| Compound | Symmetry | Case | Theory | Remark | Result |
|---|---|---|---|---|---|
| Ag4Ga2Sr (010) | Cmmm | - | ML-r2SCAN+rVV10 | - | surface energy per unit area 1.06 J/m2 |
| AgInSTe | Cc | In_Ag | ML-DFT-HSE06 | further charges may be stable | (1+/0) donor level above the valence band 1.11 eV |
| RhSiTe3 | P-31m | Rh–Te antisite pair, charge: 0 | ML-r2SCAN+rVV10 | - | antisite pair formation energy (nearby sites) 3.65 eV |
| CaMg2As2(0001) on SiGe(110) | - | - | ML-r2SCAN+rVV10 | this method failed a lab check | work of separation 0.98 J/m2 |
| Ge3NbTa4 | I4/mcm | - | ML-DFT-r2SCAN | - | ΔEf -0.44 eV atom⁻¹ |
| double perovskite strontium yttrium niobate | - | - | ML-DFT-r2SCAN | - | average LTC at 300 K excluding isotope scattering, from r2SCAN Boltzmann transport calculations 2.86 W/m-K |
| Ge/Hg0.0625Zn0.9375Se0.9375Te0.0625 interface, (110) orientation, at the in-plane lattice constant of GaAs | - | - | ML-HSE06 + spin-orbit coupling | this method failed a lab check | valence band offset (Ge relative to Hg0.0625Zn0.9375Se0.9375Te0.0625) 1.27 eV |
| MgSe(100)/SnSb2Te4(0001) heterojunction | - | - | ML-r2SCAN+rVV10 with HSE06 band edges | - | valence band offset (MgSe relative to SnSb2Te4) -0.73 eV |
| Pnnm CuSe2(010) on P3121 Te(10-10), fit 2 | - | - | ML-r2SCAN+rVV10 with HSE06 band edges | this method failed a lab check | ΦBn 0.50 eV |
| Hf2O6Zr | P-42m | - | ML-r2SCAN+U | - | modulus of rigidity (G) 64 GPa |
| amorphous As71Sr29 oxide | - | - | ML-DFT-r2SCAN | a learned potential made the glass | estimated electronic band gap taking tail states into account 3.31 eV |
| O32Pb16TeW7 (010) | C2 | - | ML-r2SCAN+U | - | surface energy per unit area 0.32 J/m2 |
| bcc germanium | - | dilute solid solution of manganese | ML-DFT-r2SCAN | - | heat of solution with respect to the pure elemental solute 0.39 eV |
| HgZnBr4 | I41cd | temperature: 300 | ML-r2SCAN+rVV10 | - | average LTC at 300 K excluding isotope scattering, from r2SCAN Boltzmann transport calculations 0.262 W/m-K |
| Al2BaSb4Sr2 | C2/m | - | ML-r2SCAN+rVV10 | - | ΔEf -0.87 eV atom⁻¹ |
| Sr3Er2Cu2SnO10 | C2/m | - | ML-DFT-r2SCAN | - | CBM effective mass 14.9 m0 |
| Ni3C(01-12)/KLuS2(10-14) stack, coincidence cell 2 | - | - | ML-r2SCAN+rVV10 with HSE06 band edges | this method failed a lab check | ΦBn 1.05 eV |
| CrCuNi2O6 | P1 | Ni–Cr antisite pair, charge: 0 | ML-r2SCAN+U | - | antisite pair formation energy (nearby sites) 0.10 eV |
| Br6CdInV | C2 | - | ML-DFT-HSE06 | - | estimated energy band gap 1.27 eV |
| BiV3Te9 | C2221 | (001) surface | ML-DFT-r2SCAN | - | surface energy per unit area 0.09 J/m2 |
| AgAsKRb | P2_1/m | - | ML-r2SCAN+rVV10 | - | CBM effective mass 0.35 m0 |
| amorphous Si4Te92S4 (at.%) | - | - | ML-r2SCAN+rVV10 | a learned potential made the glass | Young modulus 18.6 GPa |
| In0.875Ga0.125As0.75Sb0.25/In0.3125Al0.6875As0.375Sb0.625 interface, (110) orientation, at the in-plane lattice constant of InP | - | - | ML-HSE06 + spin-orbit coupling | this method failed a lab check | conduction band offset (In0.3125Al0.6875As0.375Sb0.625 relative to In0.875Ga0.125As0.75Sb0.25) 0.83 eV |
| crystalline ZrC/a-Al2O3 stack | - | - | ML-DFT-r2SCAN | a learned potential made the glass; this method failed a lab check | effective metal work function 4.32 eV |